Surrogate-model predictions

Formula & Theory & Remark & Work of separation [J/m²] \\
\hline
Pt$_{3}$Sn(111)/IrSi(011) interface & ML-predicted r2SCAN+rVV10 & this method has passed no lab check, and failed one on pairs that react & 3 \\
cubic LaS(100)/tetragonal Ti$_{5}$Si$_{4}$(001) & ML-predicted r2SCAN+rVV10 & - & 1.7 \\
Fm-3m Ir(100) on Pm-3m Rb3AuO(100) & ML-predicted r2SCAN+rVV10 & this method failed a lab check: work of separation & 1.4 \\
C15 YRh$_{2}$(100)/rhombohedral RbSmO$_{2}$(10$\bar{1}$4) & ML-predicted r2SCAN+rVV10 & this method failed a lab check: work of separation & 1.5 \\
Pm-3n Mo3Ga(100) on Fd-3m TiW(100) [bcc (100)] & ML-predicted r2SCAN+rVV10 & - & 4.7 \\
F-43m NiMnSb(111) on P63/mmc Ho(0001) & ML-predicted r2SCAN+rVV10 & - & 2.9 \\
hexagonal TiSe(10$\bar{1}$0)/hexagonal Co(10$\bar{1}$1) & ML-predicted r2SCAN+rVV10 & - & 2.8 \\
trigonal BaMg$_{2}$Sb$_{2}$(0001)/InSe(0001) (P6$_{3}$/mmc) & ML-predicted r2SCAN+rVV10 & - & 0.3 \\
tetragonal NbP(101)/rhombohedral Bi(0001) & ML-predicted r2SCAN+rVV10 & - & 1.1 \\
sillenite Bi$_{12}$GeO$_{20}$(100)/cubic SrO(100) & ML-predicted r2SCAN+rVV10 & - & 0.8 \\
fcc Al(110)/bcc Na(111) & ML-predicted r2SCAN+rVV10 & - & 0.9 \\
fcc Al(111)/orthorhombic Ca$_{3}$SiO(110) & ML-predicted r2SCAN+rVV10 & this method failed a lab check: work of separation & 1.2 \\
Im-3m Ta(100) on Fm-3m PbSe(100) & ML-predicted r2SCAN+rVV10 & this method failed a lab check: work of separation & 2.6 \\
Pa-3 PtP2(100) on P21/c Ca3WO6(001) & ML-predicted r2SCAN+rVV10 & - & 1.9 \\
hexagonal ZrNi$_{3}$(0001)/monoclinic MnPS$_{3}$(001) & ML-predicted r2SCAN+rVV10 & this method failed a lab check: work of separation & 1.5 \\
monoclinic TiO(201)/fcc Al(100) & ML-predicted r2SCAN+rVV10 & - & 2 \\
orthorhombic ScSi(010)/C15 YPt$_{2}$(100) & ML-predicted r2SCAN+rVV10 & - & 2.9 \\
InSe(0001) (P$\bar{6}$m2)/cubic RuSi(100) & ML-predicted r2SCAN+rVV10 & - & 0.8 \\
α-Ga(100)/rhombohedral RbTmO$_{2}$(10$\bar{1}$4) & ML-predicted r2SCAN+rVV10 & this method failed a lab check: work of separation & 0.8 \\
PbFCl-type BaHBr(001)/orthorhombic PbO(100) & ML-predicted r2SCAN+rVV10 & - & 0.2 \\
hexagonal Ru(0001)/hexagonal HfB$_{2}$(10$\bar{1}$1) & ML-predicted r2SCAN+rVV10 & - & 4.6 \\
rhombohedral Bi(0001)/hexagonal Ni$_{3}$N(0001) & ML-predicted r2SCAN+rVV10 & - & 1.6 \\
Fdd2 Y3Ge5(001) on P4/mmm FePt(101) & ML-predicted r2SCAN+rVV10 & - & 2.5 \\
tetragonal Nb$_{4}$N$_{5}$(100)/orthorhombic YSi(001) & ML-predicted r2SCAN+rVV10 & - & 2 \\
Pm-3m MgPd(111) on Fm-3m Co2MnSi(110) & ML-predicted r2SCAN+rVV10 & - & 3 \\
TaN(11$\bar{2}$0) (P$\bar{6}$m2)/tetragonal Cu$_{2}$CdGeSe$_{4}$(103) & ML-predicted r2SCAN+rVV10 & this method failed a lab check: work of separation & 2.2 \\
cubic ZnSe(110)/orthorhombic Ca$_{3}$AsN(100) & ML-predicted r2SCAN+rVV10 & - & 1 \\
Cu$_{3}$Au(111)/MgB$_{2}$(10$\bar{1}$1) interface & ML-predicted r2SCAN+rVV10 & this method has passed no lab check, and failed one on pairs that react & 2.7 \\
cubic BaMoO$_{3}$(110)/orthorhombic BaPdS$_{2}$(110) & ML-predicted r2SCAN+rVV10 & this method failed a lab check: work of separation & 0.8 \\
Cu(111)/CeO$_{2}$(111) interface & ML-predicted r2SCAN+rVV10 & this method failed a lab check: a work of adhesion's change between two substrates & 1.4 \\
Pm-3m TiTc(110) on C2/m In2Ge2O7(110) & ML-predicted r2SCAN+rVV10 & this method failed a lab check: work of separation & 2.8 \\
Cd(0001) on TiSi(210) (FeB structure) & ML-predicted r2SCAN+rVV10 & this method has passed no lab check, and failed one on pairs that react & 1.4 \\